Estimated by a model fitted to DFT

compound  space group  system  functional  result
HfO2  Pca21  Ba substituting for Hf paired with a C atom occupying an O site  ML-estimated HSE06  binding energy with pair and constituents neutral 5.11 eV
wurtzite AlN  P63mc  single B atom replacing Al with Al at an interstitial site as its nearest neighbour  surrogate HSE06  binding energy of the +2 complex 2.25 eV
β-Ga2O3  C2/m  N interstitial beside Al on the Ga site  ML-predicted HSE06  binding energy (positive if they attract) (Al_Ga(0) + N_i(-1) → Al_Ga–N_i(-1)) 0.14 eV
bixbyite In2O3  Ia-3  In on O's site next to interstitial Na  estimated HSE06  binding energy (positive if they attract) (In_O(+1) + Na_i(+1) → In_O–Na_i(+2)) -0.01 eV
litharge-type SnO  -  complex of Lu replacing a Sn atom and a N atom occupying an O site  estimated HSE06  binding energy (positive if they attract) (Lu_Sn(-1) + N_O(-1) + 2 h⁺ → Lu_Sn–N_O(0)) 0.3 eV
wurtzite GaN  P63mc  Ga_i interstitial beside a Co interstitial  ML-HSE06  binding energy of the pair in charge state +2 0.11 eV
α-quartz SiO2  P3_221, No. 154  defect pair of a vanadium interstitial and substitutional C on the Si site  estimated HSE06  pair binding energy ((C_Si–vanadium_i)[-2] from C_Si[0] + vanadium_i[-1] + e⁻, positive if bound) 2.85 eV
diamond cubic Si  Fd-3m  As substituting for Si and Ge occupying one Si site on neighbouring sites  ML-HSE06  binding energy with the Fermi level at the valence band's top -0.01 eV
zinc-blende SiGe  -  Na substituting for Si and Sb occupying one Si site side by side, an ordered alloy  estimated HSE06  binding energy at E_F = the valence band's top 0.13 eV
alpha-Al2O3  R-3c  first-neighbour pair formed by Ba on the Al sublattice and F occupying one O site  ML-estimated HSE06  binding energy (positive if they attract) (Ba_Al(0) + F_O(+1) → Ba_Al–F_O(+1)) 0.87 eV
Hf0.5Zr0.5O2 in hafnia's polar orthorhombic form, with Hf and Zr in alternate (001) planes  -  Ti atom occupying a Hf site beside Sc at a Zr site  surrogate HSE06  binding energy (positive if they attract) (Sc_Zr(-1) + Ti_Hf(0) → Sc_Zr–Ti_Hf(-1)) 0.09 eV
4H-SiC  P63mc  As_Si-Lu_Si complex  estimated HSE06  Fermi-level-dependent binding energy at the conduction band's bottom 0.45 eV
bulk 2H-MoS2  -  La_Mo-Cr_i pair  ML-estimated HSE06  charge-conserving binding energy for La_Mo(-1) + Cr_i(+2) → La_Mo–Cr_i(+1) 1.09 eV
diamond-cubic Ge  Fd-3m  B_Ge-Sb_Ge pair  surrogate HSE06  pair binding energy for a Fermi level at the conduction band's bottom 0.34 eV
bulk hexagonal BN  -  La on B's site next to interstitial Cu  ML-predicted HSE06  E_B (neutral) 1.63 eV
rutile SnO2  -  C_O-Cl_i complex  estimated HSE06  E_B (neutral) 2.17 eV